Estimates for ideal, clean interfaces

1. film of ZrN (100) [Fm-3m] on Fe2B (211) [I4/mcm]: ML-r²SCAN+rVV10 ideal work of separation (W_sep) 2.8 J/m^2
2. R-3m CdCN2(01-12) on Pnna BiTaO4(010): ML-r²SCAN+rVV10 ideal work of separation (W_sep) 0.3 J/m^2
3. film of YPo (100) [Fm-3m] on Nb5N6 (10-10) [P6_3/mcm]: ML-r²SCAN+rVV10 ideal work of separation (W_sep) 2.7 J/m^2
4. P4/mmm TiAl(110) on Fmmm Rb2P3(111): ML-r²SCAN+rVV10 (remark: this method failed a lab check: work of separation) ideal work of separation (W_sep) 1.4 J/m^2